Calculated results with some random noise added

θ-Al₂O₃ [C2/m, No. 12], Si atom occupying an Al lattice site next to a Mg atom occupying an Al lattice site (SiAl–MgAl)
functional: approximate HSE06
E_bind for Fermi energy at the conduction band edge (positive means attraction): -0.37 eV

monoclinic ZrO2 [P21/c], N on O's site next to Si on Zr's site
functional: approximate HSE06
remark: N_O–Si_Zr(+4) has rearranged away from the named sites
E_bind for N_O⁴⁺ + Si_Zr⁰ ⇌ (N_O-Si_Zr)⁴⁺ (positive means attraction): 2.42 eV